LiGeSi3As4 (P2/m) | ML-r2SCAN+rVV10 | estimated band gap 1.0 eV
Ta3YN6 (Pmc2_1) | ML-DFT (r2SCAN) | bulk modulus 247 GPa
β-Al0.5Ga1.5O3/β-Al0.75In0.5Ga0.75O3 on β-AlGaO3(−201) | an ML model of a dielectric-dependent hybrid+SOC (remark: this method failed a lab check) | electron barrier from the first layer into the second -0.3 eV
Zn(0001) on Pd2Si(10−11) (Fe2P structure) | ML-r2SCAN+rVV10 (remark: this method failed a lab check) | work of separation 1.9 J/m²
RuAl(110)/Sr-terminated orthorhombic perovskite-structured SrSnO3(010) stack | ML-r2SCAN+rVV10 with HSE06 band edges | electron barrier 0.2 eV
amorphous La0.46Zn0.35Hf0.19O1.42 | ML-r2SCAN+rVV10 (remark: a learned potential made the glass) | density 6.8 g/cm³
Bi (R-3m), dilute Cu impurity | ML-r2SCAN+rVV10 | heat of solution from its element 1.6 eV
Zn3CoMo2 (P6_3/mmc) | ML-DFT (r2SCAN) | estimated band gap 0.0 eV
NbPt2 contact to AlGaSb2(110) | ML-r2SCAN with HSE06 band edges (remark: this method failed a lab check) | electron barrier 0.5 eV
Li2YScS4 (P2/m) | ML-DFT (r2SCAN) | shear modulus 36 GPa
Co2Cr3V6Te18 (P2/m), neutral Vac(Cr) defect, under chromium-rich conditions | ML-DFT (r2SCAN) | defect formation energy 1.9 eV
InGeGaO5 (P3m1) | ML-r2SCAN+U and HSE06 | static permittivity 10